Estimates, from a fitted model

# ML-estimated band gap [eV]
Ba2Zr0.8Co0.2Cu2Se5: 1.03
K4Zr3Se14: 1.88
Gd2VIn3O10: 3.21
Ba0.2Sr0.8Ga2Se4: 2.89
CsCd4Ga5Te11.76S0.24: 1.68
Sr3CaTa2O9: 4.61
AgSeO4 [P2_1/c, #14]: 1.15
LiS3: 2.27
Ba3Sb4Cl: 0.57
K2InC4HS11 [P2_1/m, #11]: 2.95
BP1.5S0.5: 1.59
Na0.15Cs0.85Ag2PS4: 3.00
SbRuS: 0.95
Dy0.12Lu0.88VO4: 3.72
BaO7Se2: 4.72
AgBS2: 3.36
In5AuSe8: 1.10
S0.92Te0.08: 2.32
K1.88Na0.12PtBr6 [Fm-3m, #225]: 1.79
RbCuGeS3: 2.17
Cu2HgSnTe3S: 0.53
Rb2NiGe3O8: 4.06
ordered BaS0.5Te0.5: 3.30
Au3GeSe3: 1.46
TaH6SN3: 3.29
HoAgSIBr: 2.51
SrTiV2O8: 2.44
LiCr1.54Mn0.46O4 [Fd-3m]: 1.23
TlReS4: 1.37
HgRh2Ge4S6: 1.33
C4H19Cs18.43Rb0.57Hg7N4Se19: 2.11
BaCoTeF: 0.98